Machine-learning estimates, not calculations

compound & space group & case & theory & remark & result \\
\hline
monoclinic hafnium oxide & - & Na_Hf-P_O complex & ML-predicted HSE06 & shallow levels aren't counted & ε(4+/2+) − Ev 1.94 eV \\
4H-silicon carbide & P6₃mc & Cl_Si-V_Si complex & surrogate HSE06 & - & Eb ((Cl_Si-V_Si)²⁺ from Cl_Si²⁺ + V_Si⁰, > 0 is attractive) 2.05 eV \\